Estimates, from a fitted model

# ML-estimated band gap [eV]; ML-estimated thermal conductivity λ [W/(m K)]; ML-estimated bulk modulus [GPa]
H$_4$Pb$_{2.7}$Sr$_{0.3}$C$_4$Br$_4$O$_4$, 3.8, 0.92, 23
V$_2$ZnCuS$_7$, 1.0, 1.92, 48
Gd3HSe3I4, 2.4, 0.74, 26
K$_{0.8}$Rb$_{0.2}$Ag$_2$PO$_4$, 3.2, 0.95, 66
Li2KYbBr6, 3.2, 0.83, 18
BaCr3Cd2P5, 0.44, 2.57, 65
La0.6Y0.4H3, 2.2, 3.61, 71
Pb0.96Sr0.04Se, 0.28, 1.49, 51